Predictions of a model fitted to DFT for materials that may not exist

We ran ML-r²SCAN+rVV10 on C6H8CdN10O2 (space group No. 14) and found that its estimated slope of the minimum direct gap vs. ln(V/V0) is 1.1 eV. When Rb2 Te3 Ti1 (space group No. 63) is calculated with ML-r²SCAN with spin–orbit coupling, the spin-splitting coefficient αVB is 0.000 eV Å. We ran ML-r²SCAN on Al2 Ga2 Ge1 Se2 Te2 (space group No. 39) and found that its density-of-states mass md* for holes is 1.1 m_0. When F5 H4 Na1 (space group No. 88) is calculated with ML-r²SCAN, the Debye characteristic temperature from the first moment of the phonon spectrum is 1484 K. When Bi2 La1 Pd3 (space group No. 36) is calculated with ML-r²SCAN, the cohesive energy with SOC is 3.9 eV per atom. We ran ML-r²SCAN on B2 Mg1 Ni3 (space group No. 181) and found that its widest phononic band gap is 82 1/cm. When O2ZnSiTe2Se2 (space group C2) is calculated with ML-r²SCAN, the maximum piezoelectric strain constant in shear is 23 pC/N. When Ba2 Cu3 Pt1 Sb4 (space group No. 115) is calculated with ML-r²SCAN, the C_abs/V of a small sphere in water (400–700 nm) is 17 μm²/μm³. When H1 La1 S1 Te1 (space group No. 14) is calculated with ML-r²SCAN shifted to the HSE06 gap, the direct absorption onset at α = 1 μm⁻¹ is 2.3 eV. We ran ML-r²SCAN+rVV10 shifted to the HSE06 gap on KTlCdBr6 (space group P312) and found that its direct absorption onset at α = 10 μm⁻¹ is 3.2 eV. When Ca3 Hf2 O9 Ti1 (space group No. 1) (at 300 K) is calculated with ML-r²SCAN, the median free path ℓ of the phonons that carry heat is 24 nm. We ran ML-r²SCAN on Au4 Hf1 Ta1 (space group No. 164) and found that its magnetic moment is 0.00 μB per atom. We ran ML-r²SCAN on La1 Ru1 Si1 (space group No. 62) and found that its formation energy per atom including spin-orbit coupling is -0.8 eV per atom. We ran ML-r²SCAN on Ca5 Ga20 Mg2 Rh10 Ti3 (space group No. 82) (remark: probably metallic, and in good metals electrons carry most of the heat) and found that its κ_min is 0.8 W m⁻¹ K⁻¹. We ran ML-r²SCAN on Cr1 Ga3 Mg3 S8 Se1 (space group No. 166) and found that its hole polaron binding energy is 73 meV. When Eu1 Pd1 Si1 (space group No. 62) is calculated with ML-r²SCAN, the cell volume per atom is 20 A^3/atom.